I4/mmm Y<sub>2</sub>BiO<sub>2</sub>(101) grown on Fm-3m Co<sub>2</sub>FeSi(100) | ML-r2SCAN+rVV10 (remark: this method failed a lab check) | interface separation energy 2.24 J/m^2
Pnma TiSi(210) grown on P3<sub>2</sub>21 SiO<sub>2</sub>(01-11) | ML-r2SCAN+rVV10 (remark: this method failed a lab check) | interface separation energy 1.53 J/m^2